ML estimates for possibly hypothetical materials

* Y3AgIn3Ge2 in P-62m: ML-DFT-r2SCAN rms electron group velocity at E_F 4.54 ×10⁵ m/s
* Ba3SnNiO6 in C2/c: ML-r2SCAN and HSE06 highest polar LO phonon frequency 600 cm⁻¹
* Hf2RuRh in Fm-3m: ML-DFT-r2SCAN net magnetization 0.072 T
* strontium hydroxide chloride in Pnma: ML-r2SCAN+rVV10 and r2SCAN polaron binding energy for holes 286 meV
* Ac2Ti2O7(110) (Fd-3m)/γ-Ca2GeO4(100) heterojunction: ML-r2SCAN+rVV10 with HSE06 band edges conduction band offset (Ac2Ti2O7 relative to Ca2GeO4) -0.88 eV
* C28H46Pt in P-1: ML-r2SCAN+rVV10 shifted to the HSE06 gap long-wavelength refractive index 1.76
* Ti2Pt2Bi in P4/mbm: ML-DFT-r2SCAN (ρλ)_max (worst transport axis) 23.0 ×10⁻¹⁶ Ω m²
* Mn2Ni6Cu2H5 in P-3m1: ML-DFT-PBEsol lowest energy among non-FM spin configurations, referenced to FM -17 meV per magnetic atom
* Ni2CoP in P4/mmm: ML-DFT-r2SCAN α_s (opaque sample) 40.9 %
* La0.59Ta0.27Zr0.14O1.84 glass: ML-r2SCAN+rVV10 (remark: a learned potential made the glass) average bond length d_avg 2.329 angstrom
* NbTa2Pd6 in P6/mmm: ML-DFT-r2SCAN average interband contribution to Im(ε) in the 800–2500 nm range 29.2
* Zr2Ti8MnAl16Fe in P3m1: ML-DFT-r2SCAN resistivity–mean free path product (ρλ) 29.7 ×10⁻¹⁶ Ω m²